These calculated values have been blurred a little, so none is exact

Task: estimate the approximate HSE result for C on N's site next to interstitial Li in wurtzite GaN (P63mc).
Answer: pairing energy for (C<sub>N</sub>-Li<sub>i</sub>) (q = 0) from C<sub>N</sub> (q = -1) + Li<sub>i</sub> (q = +1) (positive means attraction) 0.88 eV

Q: What does approximate HSE give for a germanium dopant on a silicon site next to a carbon antisite on the silicon site in 4H-silicon carbide?
A: The pairing energy for neutral pair from neutral constituents (positive means attraction) is 0.31 eV.